These calculated values have been blurred a little, so none is exact

Crystal; Space group; System; Functional; Remark; Transition level above valence band (0/-2) [eV]
monoclinic ZrO2; P21/c; Cl on O's site next to F on O's site; approximate HSE06; -; 5.21
monoclinic HfO2; -; Ca–Si complex (CaHf–SiHf); approximate HSE06; the host may rearrange around Ca_Hf–Si_Hf(0); 1.37